Estimates, from a fitted model

# ML-estimated θ_D [K]; ML-estimated volume per atom [Å³]
La2CoIr0.6Zr0.4O6 is 355 12.6
Rb2V3Se4 is 211 25
Ce0.0276Ba0.8924Fe4Sb12.04 is 296 23
Fe3Ge0.19P0.81 is 401 11.7
Eu4Bi5Mo5 is 192 25
DyRh2SiC is 336 14.6
LuCo4As2 is 333 13.7
NaTa2 is 238 21
Ta3Sb7 is 305 23
Ru0.11Ni0.89 is 445 11.3
Ba2MgSbO6 is 469 13.5
Cu2.86Ag0.14SbSe4 is 234 23
LaOs4In12 is 237 22
SrRu2Ge2 is 290 19.2
TmLiSi is 377 19.1
Fe17Se15 is 208 18.4